Predictions of a model fitted to DFT for possibly hypothetical materials:

ML-HSE06+D3 run on Er3In5O12 (space group Ia-3d) finished: static dielectric constant κ = 18.5
ML-r2SCAN run on Rb₃Bi(AsO₄)₂ (space group P-3m1, no. 164) finished: static dielectric constant κ = 15.8